Formula & Symmetry & Functional & Ionization potential (IP) [eV] \\
\hline
LiBaP(10-10) slab & P6₃/mmc & ML-DFT (r2SCAN) & 3.04 \\